Neural-network predictions for known or invented materials

ML-r2SCAN+rVV10 predicts that Bi2KCl7 [P-1, #2] has a density-of-states mass of conduction electrons of 2.46 m_e.
ML-DFT-r2SCAN gives Sr6Zr2Ti3PtO18 [P-1] a density-of-states mass of conduction electrons of 1.74 m_e.
ML-r2SCAN+U predicts that LuFeCsP3O11 [Pnma, #62] has a density-of-states mass of conduction electrons of 20.3 m_e.
ML-r2SCAN+rVV10 predicts that Al4SbAs3 [P-43m, #215] has a density-of-states mass of conduction electrons of 0.34 m_e.
ML-DFT-r2SCAN predicts that Co2Al2MgSrO8 [P1, #1] has a density-of-states mass of conduction electrons of 13.1 m_e.
ML-r2SCAN+U predicts that SbTa2O5N [P1] has a density-of-states mass of conduction electrons of 2.38 m_e.
ML-r2SCAN+rVV10 predicts that GaTlO3 [R-3, #148] has a density-of-states mass of conduction electrons of 0.158 m_e.
ML-DFT-r2SCAN gives Nb2TaS6Cl3O24 [P-3m1, #164] a density-of-states mass of conduction electrons of 4.6 m_e.
ML-r2SCAN+U gives Ba2BrMgAs2F14 [R-3, #148] a density-of-states mass of conduction electrons of 6.4 m_e.
ML-DFT-r2SCAN predicts that WBaO4Br [C2/m, #12] has a density-of-states mass of conduction electrons of 7.6 m_e.
ML-DFT-r2SCAN predicts that Hg2PdKF6 [P-1] has a density-of-states mass of conduction electrons of 3.8 m_e.
ML-DFT-r2SCAN predicts that Rb2CsGaF6 [Fm-3m] has a density-of-states mass of conduction electrons of 0.50 m_e.